Crystal  Space group  Method  Lowest plasmon excitation energy [eV]
AuY4PTe2  P2/m  ML-r2SCAN+rVV10  14.9
Sr2Si7Pd2Pt4  P-3m1  ML-r2SCAN  16.8
Sn4Pt3Ca  P4/mmm  ML-r2SCAN  13.7
Pt2Sn4Cu2Al8La  C2/m  ML-r2SCAN  14.9
AuRh4Mg2Ga  P4/mmm  ML-r2SCAN  17.3
Na2Yb2Th5  P-3m1  ML-r2SCAN+rVV10  11.3
Zr3CN2  P-3m1  ML-r2SCAN  9.0
Co3GaAl3La6  Pmmn  ML-r2SCAN  12.3
Ta2NbWB4  Amm2  ML-r2SCAN  23.7
In8Mg4Ba  I4/mmm  ML-r2SCAN  10.9
SnPt3Ba  I4mm  ML-r2SCAN  11.4
Zr3Pa3Ti2Sb3As4  R3m  ML-r2SCAN  17.2
Au2AgAl  I-4m2  ML-r2SCAN  11.0
Zn2Pd2Zr  C2/m  ML-r2SCAN  12.6
Cu2Hf3Si4  C2/m  ML-r2SCAN  18.6
Au4CrY  C2/m  ML-r2SCAN  11.2
Cr2AgN  P2/m  ML-r2SCAN  10.8
InNi4Mn  F-43m  ML-r2SCAN  11.8
InZnSr2N  P21/m  ML-r2SCAN  10.5
Mg3Sc3Zn4  P4/mmm  ML-r2SCAN  12.8
La6GeAs3S2  C2/m  ML-r2SCAN+rVV10  10.5
Sc2Y2Ge2N  I4/mmm  ML-r2SCAN  14.7
MgCo2La5  Immm  ML-r2SCAN  10.5
Au3Ir5YLaCa4  P-3m1  ML-r2SCAN  11.1